crystal & space group & case & theory & remark & result \\
\hline
Ca3UO6 & P21/c & Cl on O's site & an ML model of the study of a defect (r2SCAN, against HSE06's band edges) & further charges may be stable & E_f(defect) at EF = (EV + EC)/2 for the most favorable chemical potentials 0.94 eV \\
NbS4 & C2/c & F on S's site, in the growth that favours it most & ML-r2SCAN+rVV10 with HSE06 band edges & further charges may be stable & E_form (EF at midgap) 0.57 eV \\
phosphorus pentoxide (P2O5) & Pcca & oxygen-site vacancy (VO), at the chemical potential limit most favorable to the defect & ML-r2SCAN with HSE06 band edges & further charges may be stable & E_form (EF at midgap) 1.01 eV \\
Mg1 O4 Sr3 & Cmmm & magnesium-site vacancy (VMg), at the chemical potential limit most favorable to the defect & ML-r2SCAN with HSE06 band edges & further charges may be stable & E_form (EF at midgap) -0.36 eV \\
GaAlSb2 & R3m & V on Ga's site & an ML model of the study of a defect (r2SCAN, against HSE06's band edges) & further charges may be stable & E_f(defect) at EF = (EV + EC)/2 for the most favorable chemical potentials 1.36 eV \\
TlCo3S5 & C2/m & Fe on Co's site & an ML model of the study of a defect (r2SCAN, against HSE06's band edges) & further charges may be stable & E_f(defect) at EF = (EV + EC)/2 for the most favorable chemical potentials 0.29 eV \\
Ga6 O14 Sr5 & Cmc2_1 & cerium replacing gallium (CeGa) & an ML model of the study of a defect (r2SCAN, against HSE06's band edges) & further charges may be stable & E_f(defect) at EF = (EV + EC)/2 for the most favorable chemical potentials 0.49 eV \\
Ba2ZrO4 & I4/mmm & interstitial H & an ML model of the study of a defect (r2SCAN, against HSE06's band edges) & further charges may be stable & E_f(defect) at EF = (EV + EC)/2 for the most favorable chemical potentials 0.65 eV \\